{"formula": "glassy aluminum hafnium oxynitride (Al0.7Hf0.3O1.221N0.286)", "xc": "ML-r2SCAN+rVV10", "remark": "a learned potential made the glass", "average cation coordination number": 4.93}
{"formula": "Au2NiSi8", "sg": "C2/m", "xc": "ML-r2SCAN", "spin polarization P of the electric current [%]": 14}
{"formula": "Be12CoPd7Pt", "sg": "P4/mmm", "xc": "ML-r2SCAN", "reflectivity at 633 nm [%]": 59.6}
{"formula": "Hf2La2O7", "sg": "Fd-3m", "case": "at T = 300 K", "xc": "ML-r2SCAN", "phonon frequency below which 90% of the heat is carried [cm^-1]": 215}
{"formula": "Bi2SbP", "sg": "I4mm", "xc": "ML-r2SCAN", "stiffness coefficient c66 [GPa]": 34.0}
{"formula": "Ba2MnNb4Te6Zr2", "sg": "Pmm2", "xc": "ML-r2SCAN+rVV10", "lowest plasmon energy [eV]": 15.7}
{"formula": "L21 MnRh2Si", "xc": "ML-r2SCAN", "volume scaling exponent of the magnetic moment": 0.23}
{"formula": "HfRuSn2O6", "sg": "R-3", "xc": "ML-r2SCAN", "estimated lowest direct bandgap [eV]": 0.82}